The following values are all machine-learning estimates of the named functional's results, rather than calculations or measurements. Some random noise has been added.

When an interstitial Nb atom at an interface site in the Ir (fcc)/Si(110) stack (remark: an idealized interface) is treated with ML-r2SCAN, the best-site segregation energy (interface minus semiconductor interior) is about -2.2 eV.
ML-r2SCAN segregation energy (energy change on moving the dopant from inside the semiconductor to its most stable interface site) for one Zn atom in place of a host Si atom at an interface site in the Ti3Cu4/Si(110) stack (remark: an idealized interface): -1.5 eV.
Result for a single Zn interstitial in the interfacial region of amorphous Ta0.9Nb0.1O2.5/Si(001) (remark: an idealized interface; a learned potential made the glass), ML-r2SCAN level, bulk-to-interface transfer energy (dopant energy at the best interface site minus that in the semiconductor): -0.67 eV.
The ML-r2SCAN result for the best-site segregation energy (interface minus semiconductor interior) of an interstitial Ni atom at the Ge(001) face beneath a layer of La (remark: an idealized interface) is -2.6 eV.
Based on ML-r2SCAN, the interface segregation energy (referenced to the dopant inside the semiconductor, negative if the best interface site attracts it) for the Ir (fcc)/SiGe(110) heterointerface hosting a single N interstitial (remark: an idealized interface) is estimated at -1.54 eV.
We report the ML-r2SCAN interfacial segregation energy (energy at the preferred interface site, taking the semiconductor interior as zero) for one Sn atom in place of a host Si atom sitting between the GdSi2 (ThSi2 type) film and the Si(110) surface (remark: an idealized interface) as -0.9 eV.
Estimated interfacial segregation energy (energy at the preferred interface site, taking the semiconductor interior as zero) for an interface between HfIr3 and Si(001) containing the Li_i defect (remark: an idealized interface) (ML-r2SCAN): -1.38 eV.
We report the ML-r2SCAN segregation energy (dopant energy at the best interface site minus that inside the semiconductor) for an interface between Mo3Si and Ge(001) containing one Li atom in an interstitial position (remark: an idealized interface) as -0.9 eV.
Method: ML-r2SCAN; property: segregation energy; structure: Cl at an interstitial site where Ti2Pd3 (relaxed from COD 1522188) meets Si(001) (remark: an idealized interface); value: about -1.8 eV.
Within ML-r2SCAN, the interfacial segregation energy (energy at the preferred interface site, taking the semiconductor interior as zero) for the RhGe (MnP type)/Si(001) interface with the In-on-Si substitution (remark: an idealized interface) comes to -1.5 eV.
Checked the ML-r2SCAN segregation energy (dopant energy at the best interface site minus that inside the semiconductor) for interstitial Na placed at the amorphous Sc0.8Y0.2O1.5-on-Si(001) interface (remark: an idealized interface; a learned potential made the glass) and got -3.3 eV.
The segregation energy per atom (most stable interface position minus a position inside the semiconductor) for Bi substituting for Si at the plane of contact between V3Si (A15) and Si(110) (remark: an idealized interface), according to ML-r2SCAN, is -1.90 eV.
Within ML-r2SCAN, the segregation energy (negative when the best interface site is more stable than a site inside the semiconductor) for a single Ni interstitial at the junction of ZrSi2 (C49) and SiGe(001) (remark: an idealized interface) comes to -1.74 eV.
The predicted best-site segregation energy for the Sc interstitial at the interface that Si(001) forms with Zr5Te4 (relaxed from COD 8101423) (remark: an idealized interface), using ML-r2SCAN, is -2.36 eV.
